Learned estimates of DFT results for possibly hypothetical materials.

Calculations on Ba$_2$Zn$_5$Sn$_3$ (space group P4mm) with ML-r²SCAN yield an unscreened Drude ħω_p of 3.84 eV. Calculations on SrPtIn$_6$ (space group P4/mmm) with ML-r²SCAN yield a reflectance at 633 nm of 58.6 %. Calculations on Ca2PdIr6Al3 (space group P2/m) with ML-r²SCAN yield a product of resistivity and electron mean free path along the most favourable axis of 10.6 ×10⁻¹⁶ Ω m². With ML-r2SCAN, against HSE06's band edges, we obtain for an Ir dopant on a Hf site (Ir$_\text{Hf}$) in Ag$_2$HfTeO$_6$ (space group R3) a depth of the deepest CTL from the closest band edge of 1.14 eV.